Learned estimates of DFT results for materials that may not exist (not simulated directly):

Calculations on CuSr6Ge [R-3] with ML-r²SCAN yield a spin polarisation of current of -4 %.

Calculations on Rh5NiTi4Sr2 [P-62m] with ML-r²SCAN yield a spin polarisation of current of 2 %.

With ML-r²SCAN, we obtain for AuVNb6 [Cmmm] a spin polarisation of current of -1 %.

With ML-r²SCAN, we obtain for AuPt2Ni9 [P4/mmm] a spin polarisation of current of 48 %.

With ML-r²SCAN, we obtain for Fe6Hf2Y4H15 [P-4m2] a spin polarisation of current of -16 %.

With ML-r²SCAN, we obtain for VMnAs2 [Pnnm] a spin polarisation of current of 24 %.

Calculations on Ta18Cu6Re2MoW3 [P-3m1] with ML-r²SCAN yield a spin polarisation of current of -1 %.

Calculations on Mo13PuP9 [P-6m2] with ML-r²SCAN yield a spin polarisation of current of -18 %.

Calculations on RhOs2 [P63/mmc] with ML-r²SCAN yield a spin polarisation of current of 4 %.

With ML-r²SCAN, we obtain for Ni15V9Al12B8 [Cm] a spin polarisation of current of -3 %.

Calculations on Al3Sb4Os4Se [I41/amd] with ML-r²SCAN+rVV10 yield a spin polarisation of current of -1 %.

With ML-r²SCAN, we obtain for Al6FeCo3Cu2Rh4 [P4/mmm] a spin polarisation of current of 37 %.

Calculations on InNiPt2 [P21/c] with ML-r²SCAN yield a spin polarisation of current of 47 %.

Calculations on Fe6Mn5Ge [Immm] with ML-r²SCAN yield a spin polarisation of current of 31 %.

Calculations on Co7La2B3 [P6/mmm] with ML-r²SCAN yield a spin polarisation of current of 34 %.

Calculations on Zr2NiPt [P21/m] with ML-r²SCAN yield a spin polarisation of current of -1 %.